According to ML-r²SCAN, orthorhombic Ca$_{6}$Hg$_{5}$Tl (No. 71) has a volume of 27 Å³/atom. At the ML-PBEsol level, orthorhombic InGePd$_{6}$Au$_{3}$ (No. 38) shows a volume of 16 Å³/atom.